## hexagonal CdS(101̄0) deposited on FeAs₂(101), lattice match 3
ML-r²SCAN+rVV10 with HSE06 band edges results
E_v(CdS) - E_v(FeAs₂): -1.15 eV

## AgBr(100) deposited on cubic CdSe(110), lattice match 2
ML-r²SCAN+rVV10 with HSE06 band edges results
E_v(AgBr) - E_v(CdSe): -0.01 eV

## PbTe(111) deposited on BaSnO₃(110)
ML-r²SCAN+rVV10 with HSE06 band edges results
E_v(PbTe) - E_v(BaSnO₃): 2.86 eV

## BaAu₂P₄(001) deposited on InGaP₂(112) [zincblende (110)]
ML-r²SCAN+rVV10 with HSE06 band edges results
E_v(BaAu₂P₄) - E_v(InGaP₂): 0.25 eV

## P2/c InNbO4(110) on Fm-3m TmN(100)
ML-r²SCAN+rVV10 with HSE06 band edges results
remark: 4f levels left out
E_v(InNbO₄) - E_v(TmN): -3.04 eV

## ScAl₃N₄(010) [wurtzite (11-20)] deposited on AgAlO₂(101̄0)
ML-r²SCAN+rVV10 with HSE06 band edges results
E_v(ScAl₃N₄) - E_v(AgAlO₂): 0.31 eV

## R-3m TlBiTe2(01-12) on Cmce LaOS(110)
ML-r²SCAN+rVV10 with HSE06 band edges results
E_v(TlBiTe₂) - E_v(LaOS): -0.20 eV

## CaO(100) deposited on cubic ZnS(110)
ML-r²SCAN+rVV10 with HSE06 band edges results
E_v(CaO) - E_v(ZnS): -0.43 eV

## I-42m Cu2ZnGeSe4(001) on Pa-3 RuS2(100)
ML-r²SCAN+rVV10 with HSE06 band edges results
E_v(Cu₂ZnGeSe₄) - E_v(RuS₂): 0.82 eV

## CaTiO₃(100) deposited on KGaGe(110) (F4̄3m)
ML-r²SCAN+rVV10 with HSE06 band edges results
E_v(CaTiO₃) - E_v(KGaGe): -3.87 eV

## SrS₂(112) deposited on BaSnO₃(110)
ML-r²SCAN+rVV10 with HSE06 band edges results
E_v(SrS₂) - E_v(BaSnO₃): 2.76 eV

## monoclinic Ga₂O₃(100) deposited on Y₂O₃(110)
ML-r²SCAN+rVV10 with HSE06 band edges results
E_v(Ga₂O₃) - E_v(Y₂O₃): -0.59 eV